trigonal Y9Te3P4Se3 in P3m1, no. 156; ML-r2SCAN+rVV10; bulk modulus B0: 72 GPa
IrGa/diamond(111) interface; ML-r²SCAN; specific interfacial energy: 3.11 J/m²
amorphous Si79Y21 oxynitride with 37% N; an ML model of a learned potential; ρ: 3.23 g/cc
crystalline MoSc electrode on a-ZrO2, with 2 interfacial O atoms per nm²; ML-r²SCAN (remark: a learned potential made the glass; this method failed a lab check); Φm,eff: 3.50 eV